Neural-network predictions for real and hypothetical materials (not simulated directly):

We ran ML-r2SCAN+rVV10 with HSE06 band edges on monolayer HfSe2 on TiN(100) (remark: this method failed a lab check) and found that its electron barrier is 0.14 eV.
We ran ML-r2SCAN+rVV10 on InP(110) [F-43m]/YCuO2(11-22) [P6_3/mmc] (remark: this method failed a lab check) and found that its work of separation is 1.09 J/m².
When Al9 Ba1 Ru2 in P6/mmm, #191 is calculated with ML-DFT (r2SCAN), the shear modulus is 50 GPa.
When the (100) surface of K2Mg2Si8O19 in C2 (from the bulk band edges) is calculated with ML-DFT (r2SCAN), the ionization energy is 7.02 eV.
When Al1 Ba1 Rh5 Sb2 Y2 in Amm2, #38 is calculated with ML-r2SCAN+rVV10, the energy of formation is -0.90 eV/atom.
When BaPbCr2O5 in P-1 is calculated with ML-r2SCAN+U, the hole mass is 6.9 m_e.
We ran ML-DFT (r2SCAN) on amorphous Si65Ni35 oxide (remark: a learned potential made the glass) and found that its static dielectric constant is 5.41.
We ran ML-HSE06+SOC on Zn0.625Cd0.375S0.125Se0.875/Hg0.0625Zn0.9375S0.6875Te0.3125 on ZnSe(001) (remark: this method failed a lab check) and found that its electron barrier from the first layer into the second is 0.33 eV.
We ran ML-DFT (r2SCAN) on the (3 1 0) face of Cu1 Pd3 Zn4 in Im-3m, #229 and found that its surface energy is 1.45 J/m2.
When (TeO2)0.734(Bi2O3)0.266 glass is calculated with ML-r2SCAN with HSE06's shift (remark: a learned potential made the glass; this method failed a lab check), the estimated Tauc gap is 3.53 eV.
When Al1 Li3 Te4 in P6_122, #178 is calculated with ML-hybrid DFT (HSE06), the energy of formation is -0.79 eV/atom.
We ran ML-DFT (r2SCAN) on Al1 Ge4 Ni24 Zn3 in P6_3mc, #186 and found that its estimated band gap is 0.00 eV.
We ran ML-DFT (r2SCAN) on the (1 1 1) face of Ge6 La2 Pt1 in Amm2, #38 and found that its surface energy is 0.92 J/m2.
When C8H4N4O2Pb in C222_1, #20 is calculated with ML-r2SCAN+rVV10, the mean electron mass is 4.6 m_e.
When SiGe covered by a-Si0.8Sc0.2O1.63N0.18 is calculated with ML-r2SCAN with hybrid band edges (remark: a learned potential made the glass; this method failed a lab check), the electron barrier is 3.07 eV.
When Nb5Se4(110) [I4/m]/LaOF(100) [P4/nmm], coincidence cell 2 is calculated with ML-r2SCAN+rVV10 (remark: this method failed a lab check), the work of separation is 0.80 J/m².
When Ca1 Li1 P1 in P-6m2, #187 is calculated with ML-DFT (r2SCAN), the mean electron mass is 0.46 m_e.
We ran ML-DFT (r2SCAN) on the (1 1 0) face of Br8 Cd1 Rb6 in Fm-3m, #225 and found that its surface energy is 0.16 J/m2.
When the (2 1 1) face of As4 Cd1 Ga2 Ge1 in I-42m, #121 is calculated with ML-r2SCAN+rVV10, the surface energy is 0.84 J/m2.
We ran ML-DFT (PBEsol) on Cr12 Mn2 N1 Ta15 in P4/mmm, #123 and found that its shear modulus is 94 GPa.
When the PtGe2/AlN(10-10) interface is calculated with ML-DFT (r2SCAN), the interface energy is 1.94 J/m².
We ran ML-DFT (r2SCAN) on amorphous La38Sb16Si46 (remark: a learned potential made the glass) and found that its static dielectric constant is 21.8.
When Li on Ca's site in CaAl2O(BO3)2 in R-3c (in the growth that favours it most) is calculated with ML-r2SCAN with HSE06 band edges (remark: further charges may be stable), the formation energy with Fermi level in mid gap is 1.11 eV.
We ran ML-hybrid DFT (HSE06) on the (1 1 4) face of As2 Ga3 Mo1 Se2 in P-4m2, #115 (from the bulk band edges) and found that its ionization energy is 5.10 eV.
When (ZnO)0.663(SiO2)0.284(In2O3)0.053 glass is calculated with ML-r2SCAN+rVV10 (remark: a learned potential made the glass), the formation energy is -2.07 eV/atom.
When Si0.44Al0.41Ba0.15O0.722N0.615 glass is calculated with ML-r2SCAN+rVV10 (remark: a learned potential made the glass), the density is 3.46 g/cm³.
When the interface of AlSb with Cd0.375Mg0.625Se0.8125Te0.1875 (substrate: AlSb(001)) is calculated with ML-HSE06+SOC (remark: this method failed a lab check), the hole barrier from the first layer into the second is 1.35 eV.
We ran ML-DFT (r2SCAN) on C3 Y1 Zr2 in C2/m, #12 and found that its shear modulus is 128 GPa.
When Pm5Ga5Au6S4N10 in Pc is calculated with ML-DFT (r2SCAN), the bulk modulus is 108 GPa.
We ran ML-r2SCAN+rVV10 on BaCu2S2(001) [Pnma]/In6S7(001) [P2_1/m] (remark: this method failed a lab check) and found that its work of separation is 1.01 J/m².
When non-crystalline Co83Si10P7 (at.%) is calculated with ML-DFT (r2SCAN) (remark: a learned potential made the glass), the formation energy is -0.05 eV/atom.
When Ti on O's site in ZnCO3 in R-3c is calculated with ML-r2SCAN with HSE06 band edges (remark: further charges may be stable), the transition level above valence band (0/-1) is 4.09 eV.